Machine-learning estimates, not calculations

- Cr5B3 (112) (I4/mcm) covered by Cu (100) (Fm-3m): ML-estimated r²SCAN+rVV10 interfacial work of separation 3.7 J/m^2
- ZrTe (10-11) (P-6m2) covered by Ti6O (10-10) (P-31c): ML-estimated r²SCAN+rVV10 interfacial work of separation 2.9 J/m^2
- GeSb2Te4 (0001) (R-3m) covered by InAs (111)A (F-43m): ML-estimated r²SCAN+rVV10 interfacial work of separation 0.4 J/m^2
- Pb2ZrTiO6 (110) (I4mm) [perovskite (100)] covered by Te (10-10) (P3121): ML-estimated r²SCAN+rVV10 interfacial work of separation 0.4 J/m^2
- Ba2ZnN2 (101) (I4/mmm) covered by ZrS2 (0001) (P-3m1): ML-estimated r²SCAN+rVV10 interfacial work of separation 0.7 J/m^2
- TaS3 (10-1) (P21/m) covered by FeNi3 (110) (Pm-3m): ML-estimated r²SCAN+rVV10 interfacial work of separation 2.3 J/m^2
- P63/mmc Tm(10-11) on Pnnm RuAs2(001): ML-estimated r²SCAN+rVV10 (remark: this method failed a lab check: work of separation) interfacial work of separation 3.8 J/m^2
- Al (111) on LaAlO3 (11−20) (rhombohedral perovskite type): ML-estimated r²SCAN+rVV10 (remark: this method failed a lab check: a work of adhesion's change between two substrates) interfacial work of separation 1.2 J/m^2
- Zn3P2 (001) (P42/nmc) covered by BaTiO3 (100) (P4mm): ML-estimated r²SCAN+rVV10 interfacial work of separation 1 J/m^2
- Im-3m Na(100) on P4mm BaTiO3(110): ML-estimated r²SCAN+rVV10 (remark: this method failed a lab check: work of separation) interfacial work of separation 0.8 J/m^2
- CaSe (100) (Fm-3m) covered by BaF2 (110) (Fm-3m): ML-estimated r²SCAN+rVV10 interfacial work of separation 0.7 J/m^2
- CaCd2P2 (0001) (P-3m1) covered by WSe2 (0001) (P63/mmc): ML-estimated r²SCAN+rVV10 interfacial work of separation 0.5 J/m^2
- MgPd (100) (Pm-3m) covered by Ni3Si (110) (Pm-3m): ML-estimated r²SCAN+rVV10 interfacial work of separation 3.5 J/m^2
- ScVO4 (100) (I41/amd) covered by Sr2NI (0001) (R-3m): ML-estimated r²SCAN+rVV10 interfacial work of separation 0.2 J/m^2
- GeTe (110) (Fm-3m) covered by Nb3Pt (110) (Pm-3n): ML-estimated r²SCAN+rVV10 (remark: this method failed a lab check: work of separation) interfacial work of separation 3 J/m^2
- PbS (110) (Fm-3m) covered by ScNiBi (110) (F-43m): ML-estimated r²SCAN+rVV10 interfacial work of separation 1.8 J/m^2